Estimated by a model fitted to DFT

cubic ScRh<sub>3</sub>(111) on cubic RhSi(111); ML-estimated r2SCAN+rVV10; ideal work of separation: 4 J m⁻²
cubic V<sub>3</sub>Sn(100) on cubic Cu<sub>15</sub>Si<sub>4</sub>(100); ML-estimated r2SCAN+rVV10; ideal work of separation: 3.4 J m⁻²
hexagonal AlB<sub>2</sub>(10-12) on cubic Pd(110); ML-estimated r2SCAN+rVV10; ideal work of separation: 4.6 J m⁻²
TiSi<sub>2</sub>(010) [Cmcm] on orthorhombic Cd<sub>2</sub>GeAs<sub>4</sub>(001); ML-estimated r2SCAN+rVV10 (remark: this method failed a lab check: work of separation); ideal work of separation: 1.7 J m⁻²
I41/amd Mo2N(001) on R-3m RbYS2(0001); ML-estimated r2SCAN+rVV10 (remark: this method failed a lab check: work of separation); ideal work of separation: 0.3 J m⁻²
Pm-3m ZrRu(100) on Fm-3m DyH2(111); ML-estimated r2SCAN+rVV10; ideal work of separation: 3.1 J m⁻²
Fm-3m TiN(100) on F-43m SiC(100); ML-estimated r2SCAN+rVV10 (remark: this method failed a lab check: work of separation); ideal work of separation: 3 J m⁻²
orthorhombic ZrPtGe(100) on tetragonal Zr<sub>2</sub>Ni(101); ML-estimated r2SCAN+rVV10; ideal work of separation: 3.4 J m⁻²
Pm-3m NbIr3(100) on Cmcm LaRh(111); ML-estimated r2SCAN+rVV10; ideal work of separation: 3.8 J m⁻²
trigonal HfSe<sub>2</sub>(0001) on tetragonal RbN<sub>3</sub>(001); ML-estimated r2SCAN+rVV10; ideal work of separation: 0.2 J m⁻²
trigonal ThCu<sub>2</sub>P<sub>2</sub>(10-11) on trigonal HfS<sub>2</sub>(0001); ML-estimated r2SCAN+rVV10; ideal work of separation: 0.6 J m⁻²
hexagonal AlN(10-10) on trigonal CaSb<sub>2</sub>O<sub>6</sub>(11-20); ML-estimated r2SCAN+rVV10; ideal work of separation: 3.1 J m⁻²
In(101) on SnO2(101) (rutile structure); ML-estimated r2SCAN+rVV10 (remark: this method failed a lab check: a work of adhesion's change between two substrates); ideal work of separation: 1.4 J m⁻²
orthorhombic Ti<sub>2</sub>Se(100) on tetragonal Sn(101); ML-estimated r2SCAN+rVV10; ideal work of separation: 2.4 J m⁻²
trigonal Ta<sub>2</sub>C(10-10) on hexagonal Tb(10-11); ML-estimated r2SCAN+rVV10; ideal work of separation: 4.3 J m⁻²
cubic C(100) on orthorhombic CdP<sub>2</sub>(010); ML-estimated r2SCAN+rVV10; ideal work of separation: 2.4 J m⁻²
hexagonal Ti<sub>2</sub>InN(0001) on monoclinic CaGa<sub>4</sub>O<sub>7</sub>(100); ML-estimated r2SCAN+rVV10 (remark: this method failed a lab check: work of separation); ideal work of separation: 3.7 J m⁻²
rhombohedral IrF<sub>3</sub>(10-14) on cubic PbSe(110); ML-estimated r2SCAN+rVV10; ideal work of separation: 1.8 J m⁻²
F-43m CdTe(110) on C2/c SrAl4O7(001); ML-estimated r2SCAN+rVV10; ideal work of separation: 0.9 J m⁻²
cubic ErSb(100) on tetragonal PtS(101); ML-estimated r2SCAN+rVV10 (remark: this method failed a lab check: work of separation); ideal work of separation: 1.4 J m⁻²
orthorhombic Rh<sub>2</sub>O<sub>3</sub>(001) on SiC(110) [F-43m]; ML-estimated r2SCAN+rVV10; ideal work of separation: 4.3 J m⁻²
orthorhombic Ag<sub>3</sub>Sn(001) on TaN(10-11) [P-62m]; ML-estimated r2SCAN+rVV10; ideal work of separation: 1.8 J m⁻²
LiCl(110) (rock salt type) with a Zn(0001) overlayer; ML-estimated r2SCAN+rVV10 (remark: this method failed a lab check: a work of adhesion's change between two substrates); ideal work of separation: 0.3 J m⁻²
Y<sub>2</sub>Si<sub>2</sub>O<sub>7</sub>(111) (thortveitite type) with a Zr(0001) overlayer; ML-estimated r2SCAN+rVV10 (remark: this method failed a lab check: a work of adhesion's change between two substrates); ideal work of separation: 1.7 J m⁻²
cubic Ba<sub>2</sub>MgWO<sub>6</sub>(100) on tetragonal Ba<sub>2</sub>ZrO<sub>4</sub>(001); ML-estimated r2SCAN+rVV10; ideal work of separation: 2.8 J m⁻²
I-42d CuGaS2(101) on F-43m ZnS(110); ML-estimated r2SCAN+rVV10; ideal work of separation: 0.5 J m⁻²
cubic Pd<sub>3</sub>Sn(111) on hexagonal MoC(10-10); ML-estimated r2SCAN+rVV10; ideal work of separation: 3.2 J m⁻²
SiO<sub>2</sub>(101) (α-cristobalite structure) with a Hf(0001) overlayer; ML-estimated r2SCAN+rVV10 (remark: this method failed a lab check: a work of adhesion's change between two substrates); ideal work of separation: 1.3 J m⁻²
Fm-3m Co2MnSi(111) on Fm-3m Cu(110); ML-estimated r2SCAN+rVV10; ideal work of separation: 3.8 J m⁻²
R-3 Ba2BiSbO6(11-20) on P-3m1 TiS2(0001); ML-estimated r2SCAN+rVV10; ideal work of separation: 0.4 J m⁻²
hexagonal Nb<sub>3</sub>S<sub>4</sub>(10-10) on cubic Pd(100); ML-estimated r2SCAN+rVV10; ideal work of separation: 2.4 J m⁻²
orthorhombic TiGe<sub>2</sub>(010) on tetragonal Pd<sub>4</sub>Se(100); ML-estimated r2SCAN+rVV10; ideal work of separation: 3.5 J m⁻²